Ag2MgSnTe4 in I-42m (at 300 K) was studied in ML-r2SCAN+rVV10, where its monoisotopic lattice thermal conductivity equals 1.04 W/mK.
Within ML-r2SCAN+rVV10, AgSSrTe2Y in No. 63 (T = 300 K) is found to have a monoisotopic lattice thermal conductivity of 1.60 W/mK.
Within ML-r2SCAN, K2NpSe4Sr in No. 10 (T = 300 K) is found to have a monoisotopic lattice thermal conductivity of 2.73 W/mK.
Within ML-r2SCAN, AlCrCu2O9Ta2 in No. 8 (temperature: 300) is found to have an isotropic average of the lattice thermal conductivity tensor at room temperature without isotopic disorder (phonon Boltzmann equation, r2SCAN meta-GGA) of 3.22 W/mK.
Within ML-r2SCAN+rVV10, Gd4Ge2N4Na2Se3 in No. 62 (T = 300 K) is found to have a monoisotopic lattice thermal conductivity of 2.27 W/mK.
Zn4Te3S in I-42m (temperature: 300) was studied in ML-r2SCAN+rVV10, where its isotropic average of the lattice thermal conductivity tensor at room temperature without isotopic disorder (phonon Boltzmann equation, r2SCAN meta-GGA) equals 11.6 W/mK.
F24MgNa4Rh4Zn3 in No. 163 (T = 300 K) was studied in ML-r2SCAN, where its monoisotopic lattice thermal conductivity equals 1.73 W/mK.
SrLu2Te4 in Pnma was studied in ML-r2SCAN+rVV10, where its isotropic average of the lattice thermal conductivity tensor at room temperature without isotopic disorder (phonon Boltzmann equation, r2SCAN meta-GGA) equals 1.55 W/mK.
Ba7Cu2O2Te6 in No. 148 (T = 300 K) was studied in ML-r2SCAN+U, where its monoisotopic lattice thermal conductivity equals 0.92 W/mK.
PO2I in Pnma (at 300 K) was studied in ML-r2SCAN+rVV10, where its monoisotopic lattice thermal conductivity equals 1.98 W/mK.
Within ML-r2SCAN, BeCa5O4S4Si in No. 41 (T = 300 K) is found to have a monoisotopic lattice thermal conductivity of 1.78 W/mK.
Within ML-r2SCAN+U+rVV10, Ba3Br2Fe2O5 in No. 139 (T = 300 K) is found to have a monoisotopic lattice thermal conductivity of 3.8 W/mK.